Estimates for ideal, clean interfaces

{"formula": "InBi (102) on top of Zr₃Al₃C₅ (0001)", "xc": "surrogate r²SCAN+rVV10", "work of separation W_sep [J/m²]": 1.34}
{"formula": "I4/m Ti5Te4(110) on Fm-3m Th(100)", "xc": "surrogate r²SCAN+rVV10", "work of separation W_sep [J/m²]": 1.69}
{"formula": "Co(0001) on Mo-ended Mo2B(001) (CuAl2 structure)", "xc": "surrogate r²SCAN+rVV10", "remark": "this method has passed no lab check, and failed one on pairs that react", "work of separation W_sep [J/m²]": 4.96}
{"formula": "TiRu (110) on top of Bi₂Ru₂O₇ (100)", "xc": "surrogate r²SCAN+rVV10", "work of separation W_sep [J/m²]": 3.75}
{"formula": "Zn (0001) on top of Co₂FeAl (110)", "xc": "surrogate r²SCAN+rVV10", "work of separation W_sep [J/m²]": 2.5}
{"formula": "P6222 NbSi2(10-10) on Fm-3m VN(100)", "xc": "surrogate r²SCAN+rVV10", "work of separation W_sep [J/m²]": 2.2}
{"formula": "B-terminated aluminium diboride-structured MgB₂ (101̄4)/Rh (001) interface", "xc": "surrogate r²SCAN+rVV10", "remark": "this method has passed no lab check, and failed one on pairs that react", "work of separation W_sep [J/m²]": 4.39}
{"formula": "P21/c HfO2(111) on C2/m BiS2(10-1)", "xc": "surrogate r²SCAN+rVV10", "work of separation W_sep [J/m²]": 0.98}
{"formula": "Pd₄Se (001) on top of AlAs (110)", "xc": "surrogate r²SCAN+rVV10", "remark": "this method failed a lab check: work of separation", "work of separation W_sep [J/m²]": 2.56}
{"formula": "Cu (111) on top of CaCd₂As₂ (0001)", "xc": "surrogate r²SCAN+rVV10", "remark": "this method failed a lab check: work of separation", "work of separation W_sep [J/m²]": 1.44}
{"formula": "BaNbO₃ (100) on top of TiSb₂ (110)", "xc": "surrogate r²SCAN+rVV10", "work of separation W_sep [J/m²]": 1.37}
{"formula": "Al (111) on top of TiSi₂ (001) (Fddd)", "xc": "surrogate r²SCAN+rVV10", "work of separation W_sep [J/m²]": 2.75}
{"formula": "GeAsSe (001) on top of Bi₂Sn₂O₇ (110)", "xc": "surrogate r²SCAN+rVV10", "work of separation W_sep [J/m²]": 0.22}
{"formula": "ruthenium diboride-structured RuB₂ (110)/CoAl (110) interface", "xc": "surrogate r²SCAN+rVV10", "remark": "this method has passed no lab check, and failed one on pairs that react", "work of separation W_sep [J/m²]": 4.17}
{"formula": "TiTe₂ (0001) on top of AuSn (101̄0)", "xc": "surrogate r²SCAN+rVV10", "work of separation W_sep [J/m²]": 0.54}
{"formula": "LaCd (110) on top of TmIn₃ (110)", "xc": "surrogate r²SCAN+rVV10", "work of separation W_sep [J/m²]": 1.88}
{"formula": "Si (110) on top of Co₃O₄ (100)", "xc": "surrogate r²SCAN+rVV10", "work of separation W_sep [J/m²]": 3.43}
{"formula": "Cr₂AlC (0001) on top of PdAs₂ (100)", "xc": "surrogate r²SCAN+rVV10", "work of separation W_sep [J/m²]": 3.45}
{"formula": "Pt₂Si₃ (0001) on top of Al₄C₃ (0001)", "xc": "surrogate r²SCAN+rVV10", "remark": "this method failed a lab check: work of separation", "work of separation W_sep [J/m²]": 1.58}
{"formula": "Li₃Sb (111) on top of ScTaO₄ (010)", "xc": "surrogate r²SCAN+rVV10", "work of separation W_sep [J/m²]": 0.89}
{"formula": "Zr₂InN (0001) on top of Ta₄AlC₃ (0001)", "xc": "surrogate r²SCAN+rVV10", "work of separation W_sep [J/m²]": 4.34}
{"formula": "LaGa₂ (0001) on top of Pt (111)", "xc": "surrogate r²SCAN+rVV10", "work of separation W_sep [J/m²]": 4.2}
{"formula": "Sn (100) on top of ZrB₂ (101̄1)", "xc": "surrogate r²SCAN+rVV10", "work of separation W_sep [J/m²]": 2.03}
{"formula": "AlB2-type YSi₂ (101̄1) on top of tetragonal PbTiO₃ (100)", "xc": "surrogate r²SCAN+rVV10", "remark": "this method failed a lab check: work of separation", "work of separation W_sep [J/m²]": 1.38}
{"formula": "Pm-3m YZn(100) on P63/mmc Ru(0001)", "xc": "surrogate r²SCAN+rVV10", "work of separation W_sep [J/m²]": 3.77}
{"formula": "BeO (101̄0) on top of KMgF₃ (100)", "xc": "surrogate r²SCAN+rVV10", "work of separation W_sep [J/m²]": 0.93}
{"formula": "InPS₄ (100) on top of CaZrO₃ (010)", "xc": "surrogate r²SCAN+rVV10", "work of separation W_sep [J/m²]": 0.46}
{"formula": "MgS (100) on top of Cu₂ZnSiS₄ (010)", "xc": "surrogate r²SCAN+rVV10", "work of separation W_sep [J/m²]": 0.36}
{"formula": "In (001) on top of NaYS₂ (0001)", "xc": "surrogate r²SCAN+rVV10", "remark": "this method failed a lab check: work of separation", "work of separation W_sep [J/m²]": 0.51}
{"formula": "Fm-3m HoS(100) on Imm2 Cu2SnTe3(010)", "xc": "surrogate r²SCAN+rVV10", "work of separation W_sep [J/m²]": 0.84}
{"formula": "zircon-structured ScPO₄ (100)/Cu₃Au (111) interface", "xc": "surrogate r²SCAN+rVV10", "remark": "this method failed a lab check: a work of adhesion's change between two substrates", "work of separation W_sep [J/m²]": 0.57}
{"formula": "RuIn₃ (001) on top of PbTe (100)", "xc": "surrogate r²SCAN+rVV10", "work of separation W_sep [J/m²]": 0.91}